Surrogate-model predictions

Q: What does estimated HSE06 give for Ni occupying one B site and one K atom in an interstitial position side by side in c-BN (remark: shallow levels aren't counted)?
A: The +1/0 ionization level above the VBM is 0.99 eV.

Q: What does ML-estimated HSE06 give for the Na-on-Zr substitution as a nearest neighbour of As occupying one O site in monoclinic ZrO2 (remark: shallow levels aren't counted)?
A: The (+2/0) level measured from the valence band maximum is 2.37 eV.

Task: estimate the ML-predicted HSE06 result for the Al_Ga-Na_Ga pair in InGaZnO4 (P2/m) (an ordered alloy) (remark: shallow levels aren't counted).
Answer: E(0/-1) − E_VBM 0.75 eV

Task: estimate the ML-predicted HSE06 result for substitutional Si on the Ga sublattice paired with interstitial Cu in hexagonal GaN (remark: shallow levels aren't counted).
Answer: ε(+2/0) − E_V 2.55 eV

Q: What does estimated HSE06 give for the K_Al-La_Al complex in θ-Al2O3 (remark: shallow levels aren't counted)?
A: The 0/-1 charge-state transition energy above the VBM is 1.89 eV.

Task: estimate the estimated HSE06 result for the B-on-Hf substitution immediately neighbouring Sr occupying one Hf site in monoclinic HfO2 (remark: shallow levels aren't counted).
Answer: transition level above valence band (-1/-3) 2 eV

Q: What does ML-HSE06 give for a vacancy of O next to interstitial Fe in sinoite (Si2N2O) (remark: shallow levels aren't counted)?
A: The 0/-1 charge-state transition energy above the VBM is 5.03 eV.

Q: What does surrogate HSE06 give for a nearest-neighbor pair of an extra, interstitial iron atom and a fluorine atom at an interstitial site in zinc-blende InP (remark: shallow levels aren't counted)?
A: The +1/0 ionization level above the VBM is 0.48 eV.

Q: What does surrogate HSE06 give for Mg in place of one Si atom paired with Te replacing a Si atom in 4H-SiC (remark: shallow levels aren't counted)?
A: The transition level for +1/0 relative to the VBM is 0.45 eV.

Task: estimate the surrogate HSE06 result for a nearest-neighbor pair of oxygen at a hafnium site and substitutional arsenic on the zirconium sublattice in Hf0.5Zr0.5O2 in hafnia's polar orthorhombic form, with Hf and Zr in alternate (001) planes (remark: shallow levels aren't counted).
Answer: thermodynamic -1/-3 level above the valence band 3.49 eV